Estimated by a model fitted to DFT

Compound; Case; Functional; Migration barrier [eV]
bulk 2H-MoS2; migration of the W interstitial, q = +1; estimated hybrid DFT (HSE06); 1.35
diamond-cubic C; diffusion of the I_C-V_C complex, q = 0; ML-predicted DFT (r2SCAN); 9.49